cubic B₃Co₂₁In₁₃P₂₀ (Pm3̄m, No. 221) | ML-r2SCAN | elastic tensor component C11: 259 GPa
Mn4Ga2As3 (Amm2) | ML-r2SCAN | elastic tensor component C11: 124 GPa
tetragonal AlHf₁₄Y (P4/mmm, No. 123) | ML-r2SCAN | elastic tensor component C11: 145 GPa
trigonal BrIMg (P3̄m1, No. 164) | ML-r²SCAN+rVV10 | elastic tensor component C11: 55 GPa
cubic AsNiV₆ (Pm3̄, No. 200) | ML-r2SCAN | elastic tensor component C11: 361 GPa
Ca5TaN5 (Cm) | ML-r2SCAN | elastic tensor component C11: 155 GPa
monoclinic Ce₃SeSi (P2₁/m, No. 11) | ML-r2SCAN | elastic tensor component C11: 85 GPa
cubic MnO₂₀Ta₁₂ (Im3̄m, No. 229) | ML-r²SCAN+U and HSE06 | elastic tensor component C11: 461 GPa
monoclinic Ca₂Ir₃Si₂ (C2/m, No. 12) | ML-r²SCAN+rVV10 | elastic tensor component C11: 190 GPa
tetragonal AlPt₆Sn (P4/mmm, No. 123) | ML-r2SCAN | elastic tensor component C11: 323 GPa
monoclinic Ag₂Al₂Se₃Te (C2, No. 5) | ML-r²SCAN+rVV10 and r²SCAN | elastic tensor component C11: 78 GPa
Sr2YWO6 (P21/c) | ML-r²SCAN+U | elastic tensor component C11: 223 GPa